La$_2$Te$_5$O$_{13}$ [P$\bar{1}$, no. 2]
functional: ML-r2SCAN+rVV10
electron effective mass: 1.94 m_e

C$_{10}$H$_{12}$Br$_2$O$_2$ [P$\bar{1}$, no. 2]
functional: ML-r2SCAN+rVV10
electron effective mass: 4.1 m_e

In2BiN3 [Cmc21]
functional: ML-HSE06 with spin-orbit coupling where it matters, over all directions
electron effective mass: 0.31 m_e

Tl5In3Se8 [P-42m]
functional: ML-r2SCAN+rVV10
electron effective mass: 0.39 m_e

Ag$_2$GaInSe$_4$ [I$\bar{4}$, no. 82]
functional: ML-r2SCAN+rVV10
electron effective mass: 0.091 m_e

MgZrN$_2$ [I4$_1$/amd, no. 141]
functional: ML-HSE06 with spin-orbit coupling where it matters, over all directions
electron effective mass: 0.28 m_e

lithium hexafluorobismuthate [R$\bar{3}$, no. 148]
functional: ML-DFT (r2SCAN)
electron effective mass: 1.26 m_e

SrP2TeO8 [R32]
functional: ML-DFT (r2SCAN)
electron effective mass: 2.8 m_e

K$_3$LiNb$_4$O$_{12}$ [P4mm, no. 99]
functional: ML-DFT (r2SCAN)
electron effective mass: 0.52 m_e

Si$_2$GeTe$_3$O$_{15}$ [C2/c, no. 15]
functional: ML-DFT (r2SCAN)
electron effective mass: 0.52 m_e

K3Rb2Gd6AgO12 [Fdd2]
functional: ML-DFT (r2SCAN)
electron effective mass: 0.86 m_e

Cs$_2$AgPaTe$_4$ [P2/m, no. 10]
functional: ML-r2SCAN+rVV10
electron effective mass: 6.9 m_e

ZrTiNi2O6 [Cmcm]
functional: ML-r2SCAN+U
electron effective mass: 2.48 m_e

Ba$_2$CaO$_3$ [Pnnm, no. 58]
functional: ML-DFT (r2SCAN)
electron effective mass: 0.64 m_e

C$_8$H$_6$ZnClN$_3$O$_3$S [P2$_1$, no. 4]
functional: ML-r2SCAN+rVV10
electron effective mass: 7.9 m_e

Cs$_7$Hf$_2$Cl$_{11}$F$_{10}$ [P2$_1$, no. 4]
functional: ML-r2SCAN+rVV10
electron effective mass: 19.7 m_e

KSi$_3$O$_4$N$_3$ [C2/m, no. 12]
functional: ML-DFT (r2SCAN)
electron effective mass: 1.28 m_e

C$_{22}$H$_{16}$N$_2$O$_{12}$ [P$\bar{1}$, no. 2]
functional: ML-r2SCAN+rVV10
electron effective mass: 6.4 m_e

C19H18O3 [P-1]
functional: ML-r2SCAN+rVV10
electron effective mass: 8.3 m_e

Sr$_3$Ce$_3$Mg$_3$As$_3$N$_5$ [P4/nmm, no. 129]
functional: ML-DFT (r2SCAN)
electron effective mass: 16.1 m_e

K$_5$GaSi$_2$ [P2$_1$/m, no. 11]
functional: ML-DFT (r2SCAN)
electron effective mass: 0.38 m_e

LiNd$_2$HO$_3$ [Immm, no. 71]
functional: ML-DFT (r2SCAN)
electron effective mass: 0.63 m_e

C$_{18}$H$_{19}$NO$_2$ [P$\bar{1}$, no. 2]
functional: ML-r2SCAN+rVV10
electron effective mass: 7.0 m_e

Mg$_2$CTi$_2$O$_7$Cl [P4bm, no. 100]
functional: ML-r2SCAN+U
electron effective mass: 6.7 m_e